Surrogate-model predictions

## Hf(0001) on HfN(110) (rock salt structure)
ML-estimated r2SCAN+rVV10 results
remark: this method has passed no lab check, and failed one on pairs that react
work of separation: 3.76 J/m²

## cubic Pt (111) on top of orthorhombic Bi₂MoO₆ (120)
ML-estimated r2SCAN+rVV10 results
remark: this method failed a lab check: work of separation
work of separation: 1.08 J/m²

## R-3m SrCN2(11-20) on I4/mmm Ba2HfS4(110)
ML-estimated r2SCAN+rVV10 results
work of separation: 0.59 J/m²

## Au (001) in contact with Ca-ended CaZrO₃ (010)
ML-estimated r2SCAN+rVV10 results
remark: this method failed a lab check: a work of adhesion's change between two substrates
work of separation: 1 J/m²

## cubic ZnAl₂O₄ (110) on top of monoclinic Ca₃WO₆ (010)
ML-estimated r2SCAN+rVV10 results
work of separation: 1.92 J/m²

## C2/m ZnV2O6(001) on Fm-3m KCl(100)
ML-estimated r2SCAN+rVV10 results
work of separation: 0.28 J/m²

## tetragonal In (110) on top of orthorhombic AlInN₂ (110) [wurtzite (10-10)]
ML-estimated r2SCAN+rVV10 results
remark: this method failed a lab check: work of separation
work of separation: 1.39 J/m²

## Pm-3m NdZn(110) on Fm-3m Xe(110)
ML-estimated r2SCAN+rVV10 results
remark: this method failed a lab check: work of separation
work of separation: 0.26 J/m²

## tetragonal CoPt (101) on top of rhombohedral InSe (0001)
ML-estimated r2SCAN+rVV10 results
remark: this method failed a lab check: work of separation
work of separation: 0.74 J/m²

## orthorhombic Pt₃Ge₂ (001) on top of trigonal HfS₂ (0001)
ML-estimated r2SCAN+rVV10 results
remark: this method failed a lab check: work of separation
work of separation: 0.34 J/m²

## hexagonal Ti₃Al (202̄1) on top of trigonal Ta₂C (0001)
ML-estimated r2SCAN+rVV10 results
work of separation: 4.95 J/m²

## cubic BaSnO₃ (100) on top of orthorhombic Sr₃As₄ (110)
ML-estimated r2SCAN+rVV10 results
work of separation: 1.59 J/m²

## R-3m NaHoS2(10-14) on I4/mmm Rb2CaH4(001)
ML-estimated r2SCAN+rVV10 results
work of separation: 0.3 J/m²

## tetragonal RuO₂ (100) on top of rhombohedral RbLuS₂ (101̄4)
ML-estimated r2SCAN+rVV10 results
remark: this method failed a lab check: work of separation
work of separation: 1.17 J/m²

## Pm-3n W(110) on Pnma GeS(001)
ML-estimated r2SCAN+rVV10 results
remark: this method failed a lab check: work of separation
work of separation: 2.35 J/m²

## trigonal Ti₂O (101̄0) on top of hexagonal YCu₅ (101̄0)
ML-estimated r2SCAN+rVV10 results
work of separation: 3.87 J/m²